Surrogate-model predictions

crystal	functional	remark	result
hexagonal Be(10-11) with an orthorhombic BaPd(010) overlayer	ML-predicted r2SCAN+rVV10	-	work of separation per unit area 1.24 J/m²
hexagonal Tb(0001) with a hexagonal Pd₂Si(10-10) overlayer	ML-predicted r2SCAN+rVV10	-	work of separation per unit area 3.76 J/m²
hcp Os(0001) with a cubic ZrN(100) overlayer	ML-predicted r2SCAN+rVV10	-	work of separation per unit area 3.15 J/m²
trigonal Rb₂PtC₂(10-10) with a monoclinic HfSe₃(101) overlayer	ML-predicted r2SCAN+rVV10	-	work of separation per unit area 0.37 J/m²
tetragonal TiSb₂(101) with a fcc Rh(100) overlayer	ML-predicted r2SCAN+rVV10	-	work of separation per unit area 4.07 J/m²
Pm-3n Mo3Ge(100) on Pm-3m LaZn(110)	ML-predicted r2SCAN+rVV10	-	work of separation per unit area 3.05 J/m²
P63mc CdBr2(0001) [4H polytype] on P63/mmc BN(0001)	ML-predicted r2SCAN+rVV10	-	work of separation per unit area 0.26 J/m²
Sc(0001) in contact with TiB(101) (FeB structure)	ML-predicted r2SCAN+rVV10	this method has passed no lab check, and failed one on pairs that react	interface separation energy 3.9 J/m²
cubic CsBr(110) with a monoclinic Cu₂SnS₃(010) overlayer	ML-predicted r2SCAN+rVV10	-	work of separation per unit area 0.43 J/m²
orthorhombic AlInN₂(010) [wurtzite (10-10)] with a tetragonal FePt(001) overlayer	ML-predicted r2SCAN+rVV10	this method failed a lab check: work of separation	work of separation per unit area 2.73 J/m²
orthorhombic CaSO₄(001) with a hexagonal NiAs(10-11) overlayer	ML-predicted r2SCAN+rVV10	this method failed a lab check: work of separation	work of separation per unit area 0.45 J/m²
hexagonal Mg(10-11) with an orthorhombic IrSi(010) overlayer	ML-predicted r2SCAN+rVV10	-	work of separation per unit area 2.63 J/m²
monoclinic MgV₂O₆(001) with a monoclinic Pt₆Si₅(001) overlayer	ML-predicted r2SCAN+rVV10	this method failed a lab check: work of separation	work of separation per unit area 0.83 J/m²
Cmcm SrSn(001) on I-42d CdSnP2(110)	ML-predicted r2SCAN+rVV10	this method failed a lab check: work of separation	work of separation per unit area 1.02 J/m²
ferroelectric orthorhombic HfO₂(100) with a hexagonal Sr(10-10) overlayer	ML-predicted r2SCAN+rVV10	this method failed a lab check: work of separation	work of separation per unit area 1.21 J/m²
orthorhombic CoB(210) with a hexagonal WN(10-12) overlayer	ML-predicted r2SCAN+rVV10	-	work of separation per unit area 4.93 J/m²
fcc Cu(100) with a cubic CoGa(110) overlayer	ML-predicted r2SCAN+rVV10	-	work of separation per unit area 3.21 J/m²
P63/mmc WB2(10-12) on I41/amd LuPO4(110)	ML-predicted r2SCAN+rVV10	this method failed a lab check: work of separation	work of separation per unit area 0.93 J/m²
cubic TaN(100) with a cubic Ca(110) overlayer	ML-predicted r2SCAN+rVV10	-	work of separation per unit area 1.45 J/m²
tetragonal Pd₄Se(110) with an orthorhombic IrGe(011) overlayer	ML-predicted r2SCAN+rVV10	-	work of separation per unit area 3.1 J/m²
trigonal V₆C₅(0001) with a trigonal Sb₂Te(0001) overlayer	ML-predicted r2SCAN+rVV10	-	work of separation per unit area 1.37 J/m²
orthorhombic Cr₃C₂(001) with a cubic Ir(111) overlayer	ML-predicted r2SCAN+rVV10	-	work of separation per unit area 5.44 J/m²
double perovskite Ca₃WO₆(001) with a sulvanite-type Cu₃VSe₄(100) overlayer	ML-predicted r2SCAN+rVV10	-	work of separation per unit area 1.04 J/m²
half-Heusler VFeSb(110) with a cubic Y₂Ti₂O₇(110) overlayer	ML-predicted r2SCAN+rVV10	-	work of separation per unit area 1.32 J/m²
P4132 Ta3Al2C(100) on Pm-3m Po(100)	ML-predicted r2SCAN+rVV10	-	work of separation per unit area 1.99 J/m²
tetragonal Cs₂HgO₂(001) with a cubic NaF(100) overlayer	ML-predicted r2SCAN+rVV10	-	work of separation per unit area 0.28 J/m²
tetragonal Ta₂Si(211) with an orthorhombic LaRh(010) overlayer	ML-predicted r2SCAN+rVV10	-	work of separation per unit area 2.54 J/m²
monoclinic Ir₄Si₅(001) with a tetragonal TiAlN₂(001) [rock salt (100)] overlayer	ML-predicted r2SCAN+rVV10	-	work of separation per unit area 2.66 J/m²
tetragonal ZnGa₂Te₄(100) with a hexagonal AgCoO₂(10-10) overlayer	ML-predicted r2SCAN+rVV10	-	work of separation per unit area 0.93 J/m²
tetragonal Bi₂O₂Se(112) with a delafossite PtCoO₂(0001) overlayer	ML-predicted r2SCAN+rVV10	this method failed a lab check: work of separation	work of separation per unit area 2.7 J/m²
hexagonal Mg(0001) with a rhombohedral Y₂C(0001) overlayer	ML-predicted r2SCAN+rVV10	-	work of separation per unit area 1.72 J/m²
trigonal Se(10-10) with a columbite CaNb₂O₆(100) overlayer	ML-predicted r2SCAN+rVV10	-	work of separation per unit area 0.63 J/m²